CaUO4 [Cmmm] was studied in ML-r²SCAN, where its reflectance below the gap equals 0.123.
Within ML-HSE06, In31VP32 [P-43m] is found to have a reflectance below the gap of 0.244.
scandium sulfate [R-3c] was studied in ML-HSE06, where its reflectance below the gap equals 0.0506.
Within ML-r²SCAN, BaGe7P12 [R-3] is found to have a reflectance below the gap of 0.293.
Ga2NiAs2O7 [R32] was studied in ML-HSE06, where its reflectance below the gap equals 0.086.
BaVB2O6 [R-3] was studied in ML-HSE06, where its reflectance below the gap equals 0.104.
Zn2MoTc2N6 [Cm] was studied in ML-r²SCAN, where its reflectance below the gap equals 0.334.
Within ML-HSE06, seleninyl fluoride [P21] is found to have a reflectance below the gap of 0.0537.
Within ML-r2SCAN+U and HSE06, Cu6Cr5HfBa3O24 [P-1] is found to have a reflectance below the gap of 0.144.
Within ML-HSE06, K2Pt3Se4 [Fmmm] is found to have a reflectance below the gap of 0.197.
YH6P3O12 [R3c] was studied in ML-r²SCAN, where its reflectance below the gap equals 0.0415.
MgNiTi2O6 [Cmmm] was studied in ML-r2SCAN+U, where its reflectance below the gap equals 0.153.
Within ML-HSE06, Ba5LaCuSb4Te2S12 [P-1] is found to have a reflectance below the gap of 0.198.
RaSrSi2O6 [P21/c] was studied in ML-r²SCAN, where its reflectance below the gap equals 0.0646.
CoYNi2O5 [C2221] was studied in ML-HSE06, where its reflectance below the gap equals 0.156.
GaYCS [P63mc] was studied in ML-r²SCAN, where its reflectance below the gap equals 0.239.